Surrogate-model predictions

Task: estimate the ML-estimated r²SCAN+rVV10 result for P63/mmc Tb(10-11) on P-62m Pd2Si(10-10).
Answer: W_sep 3.7 J/m²

Q: What does ML-estimated r²SCAN+rVV10 give for a Zn₂SnO₄(010) [spinel (110)]/cubic CdS(110) junction?
A: The W_sep is 1.4 J/m².

Q: What does ML-estimated r²SCAN+rVV10 give for Im-3m Fe(110) on Pm-3m ErMg(110)?
A: The W_sep is 3.3 J/m².

Task: estimate the ML-estimated r²SCAN+rVV10 result for RuB₂(210) (ruthenium diboride structure) with a Ti(0001) overlayer (remark: this method has passed no lab check, and failed one on pairs that react).
Answer: W_sep 5.1 J/m²

Task: estimate the ML-estimated r²SCAN+rVV10 result for a Zr₃O(0001)/Tl₂O(0001) junction (remark: this method failed a lab check: work of separation).
Answer: W_sep 1.3 J/m²

Task: estimate the ML-estimated r²SCAN+rVV10 result for R-3m YOF(0001) on Cmcm Ta3N5(001).
Answer: W_sep 0.9 J/m²

Q: What does ML-estimated r²SCAN+rVV10 give for Ce(111) on LiCl(001) (rock salt structure) (remark: this method failed a lab check: a work of adhesion's change between two substrates)?
A: The W_sep is 0.5 J/m².

Task: estimate the ML-estimated r²SCAN+rVV10 result for a WSi₂(110)/tetragonal BaTiO₃(110) junction (remark: this method failed a lab check: work of separation).
Answer: W_sep 1.9 J/m²

Task: estimate the ML-estimated r²SCAN+rVV10 result for a NaHF₂(112̄0)/tetragonal GeO₂(100) junction.
Answer: W_sep 0.9 J/m²

Task: estimate the ML-estimated r²SCAN+rVV10 result for an YCu₅(0001)/Se(101̄0) junction (remark: this method failed a lab check: work of separation).
Answer: W_sep 2.9 J/m²

Q: What does ML-estimated r²SCAN+rVV10 give for CdF₂(111) (fluorite structure) with a Re(0001) overlayer (remark: this method failed a lab check: a work of adhesion's change between two substrates)?
A: The W_sep is 1.1 J/m².

Q: What does ML-estimated r²SCAN+rVV10 give for a Cu₂SnTe₃(010)/SmRh(111) junction?
A: The W_sep is 2.1 J/m².

Task: estimate the ML-estimated r²SCAN+rVV10 result for MoSi₂(001) (molybdenum disilicide structure) with a Sc(0001) overlayer (remark: this method has passed no lab check, and failed one on pairs that react).
Answer: W_sep 3.9 J/m²

Q: What does ML-estimated r²SCAN+rVV10 give for a TaMoN(001)/Ta₂GaC(0001) junction?
A: The W_sep is 3 J/m².

Q: What does ML-estimated r²SCAN+rVV10 give for a NdPt₂(100)/CdCN₂(011̄2) junction (remark: this method failed a lab check: work of separation)?
A: The W_sep is 1.5 J/m².

Q: What does ML-estimated r²SCAN+rVV10 give for a Bi₃Se₄(0001)/ZrSi₂(021) junction?
A: The W_sep is 0.9 J/m².